{"compound": "ZrMo3B4", "space_group": "Amm2", "system": "(010) surface", "method": "ML-RPBE", "DFT-RPBE adsorption energy E_ads of C [eV]": 0.86}
{"compound": "(11-20) trigonal TiIn3Si3NiO12 surface", "space_group": "P3m1", "method": "an ML model of the study of adsorption in HSE06 (starting from r2SCAN+rVV10's structures)", "Ead of O using HSE06 [eV]": 0.77}
{"compound": "(0001) trigonal lanthanum magnesium nickel carbide LaMgNi2C2 surface", "space_group": "P-3m1", "method": "ML-RPBE", "DFT-RPBE adsorption energy E_ads of N [eV]": -0.64}
{"compound": "cubic LuSn intermetallic", "space_group": "Pm-3m", "system": "(110) face", "method": "ML-RPBE", "DFT-RPBE adsorption energy E_ads of O [eV]": -1.87}
{"compound": "(11-20) trigonal scandium hafnium tungsten carbide ScHf3W2C6 surface", "space_group": "P3m1", "method": "ML-RPBE", "DFT-RPBE adsorption energy E_ads of H [eV]": -0.95}
{"compound": "hexagonal DyCuGa intermetallic", "space_group": "P63/mmc", "system": "(10-10) face", "method": "ML-RPBE", "DFT-RPBE adsorption energy E_ads of N [eV]": -1.30}
{"compound": "(11-21) hexagonal cobalt sulfide Co5S surface", "space_group": "P-62m", "method": "ML-RPBE", "DFT-RPBE adsorption energy E_ads of N [eV]": -0.42}
{"compound": "orthorhombic Au3Sn intermetallic", "space_group": "Pmmn", "system": "(001) face", "method": "ML-RPBE", "DFT-RPBE adsorption energy E_ads of O [eV]": 1.89}